Neural-network predictions for possibly hypothetical materials:

Q: What does ML-r2SCAN give for an amorphous SiO2/HfO2 stack with an oxide layer whose cations are 50% dysprosium and 50% thallium (remark: a learned potential made the glass; this method failed a lab check; the HfO2 is largely crystalline)?
A: The ΔVt is -0.795 V.

Task: estimate the ML-RPBE result for a (20-1)-oriented Sr2Cu2In3 surface (C2/m, no. 12).
Answer: ΔE_ads(OH) at the RPBE level -1.40 eV

Task: estimate the ML-r2SCAN+rVV10 result for Fm-3m TbTe(100) on R-3c LaAlO3(11-20) (remark: this method failed a lab check).
Answer: interfacial work of separation 0.96 J/m^2

Q: What does ML-r2SCAN+rVV10 give for zirconium bismuth barium oxide glass (Bi/(Zr+Bi+Ba) = 0.33, Ba/(Zr+Bi+Ba) = 0.23) (remark: a learned potential made the glass)?
A: The mass density is 6.30 g/cm3.

Task: estimate the ML model of the study of a defect (r2SCAN, against HSE06's band edges, with one trapped carrier's self-interaction removed) result for a potassium-on-hydrogen substitution (K_H) in RbBaRhH6 (F-43m, no. 216) (remark: further charges may be stable).
Answer: defect formation energy (DFE) with E_F at the center of the band gap, under defect-favoring growth conditions 1.82 eV

Task: estimate the ML-r2SCAN result for Ba2Rh3Ge5 (P-4m2, no. 115).
Answer: predicted VBM–CBM gap 0.00 eV

Task: estimate the ML-PBEsol result for a (0001)-oriented Co7MgSi3 surface (R3m, no. 160).
Answer: surface energy γ 2.13 J/m^2

Q: What does ML-PBEsol give for a (001)-oriented Hf3Th6Mn3C4N7 surface (P2/m, no. 10)?
A: The electron work function is 2.41 eV.

Task: estimate the ML-r2SCAN+rVV10 result for Na4CaSb2 (R-3m).
Answer: m_e* 0.253 m_0

Task: estimate the ML-r2SCAN+rVV10 result for the cubic Fe4N(111)/rhombohedral CuRhO2(01-12) interface (remark: this method failed a lab check).
Answer: interfacial work of separation 3.01 J/m^2

Q: What does ML-r2SCAN+rVV10 give for the α-Co2Si(001)/β-Zr2N2S(0001) interface (remark: this method failed a lab check)?
A: The interfacial work of separation is 2.04 J/m^2.

Task: estimate the ML-r2SCAN+rVV10 result for zirconium lanthanum titanium oxide glass (La/(Zr+La+Ti) = 0.26, Ti/(Zr+La+Ti) = 0.14) (remark: a learned potential made the glass).
Answer: tensile modulus 117 GPa

Task: estimate the ML-r2SCAN with HSE06's shift result for Se-Si-As glass (18 at.% Si and 8 at.% As, balance Se) (remark: a learned potential made the glass; this method failed a lab check).
Answer: predicted Tauc bandgap E_g 1.84 eV

Q: What does ML-r2SCAN give for MgRu2Te5 (P21, no. 4)?
A: The static dielectric constant ε_0 is 22.8.

Task: estimate the ML model of the study of adsorption in HSE06+D4 (starting from r2SCAN+rVV10's structures) result for a (010)-oriented OsSbS surface (P21/c, no. 14).
Answer: HSE06-D4 adsorption energy of CO -2.51 eV

Q: What does ML-HSE06 + spin-orbit coupling give for InP/Cd0.875Mg0.125S0.8125Se0.1875 on InAs0.6875P0.3125(001) (remark: this method failed a lab check)?
A: The valence-band edge of InP above that of Cd0.875Mg0.125S0.8125Se0.1875 is 0.82 eV.

Task: estimate the ML-r2SCAN result for Ni2Cd3Ge (Fd-3m, no. 227).
Answer: predicted VBM–CBM gap 0.00 eV

Task: estimate the ML-r2SCANh result for BeSnF4 (Pnma, no. 62).
Answer: static dielectric constant ε_0 14.9

Task: estimate the ML-r2SCAN+rVV10 result for ordered CsMg0.5Zn0.5P (Ibam, no. 72).
Answer: incompressibility 28.6 GPa

Q: What does ML-r2SCAN+rVV10 give for NbCrSe5 (2L) (remark: this method failed a lab check)?
A: The work of adhesion is 0.411 J/m^2.

Q: What does ML-r2SCAN and r2SCAN+rVV10 give for Pb2Se5 (P1, no. 1)?
A: The static dielectric constant ε_0 is 52.6.

Q: What does ML-r2SCAN+rVV10 with HSE06 band edges give for Aea2 Si2CN4(100) on I4/mmm SrO2(001)?
A: The valence-band edge of Si2CN4 above that of SrO2 is 0.18 eV.

Task: estimate the ML-r2SCAN result for Ca4LaAg5 (P4/mmm, no. 123).
Answer: G-modulus 17.8 GPa

Q: What does ML-r2SCAN give for Al in Ta at 650 K?
A: The grain boundary segregation free energy is -0.62 eV.